Rough figures, taken from calculations and perturbed at random

Calculations on the Lu_Hf-Ta_Hf pair in monoclinic HfO2 (P21/c) with approximate HSE06 yield a neutral-state association energy of 4.35 eV. Calculations on the first-neighbour pair formed by substitutional O on the N site and the H_i defect in wurtzite GaN with approximate HSE06 yield a pair binding energy (O_N(+1) + H_i(-1) → O_N–H_i(0)) of 0.88 eV.